These calculated values have been blurred a little, so none is exact

When a Si_Hf substitution in ferroelectric orthorhombic HfO2 is calculated with approximate HSE06, the charge transition level (-1/-2) below the conduction band minimum is 1.54 eV.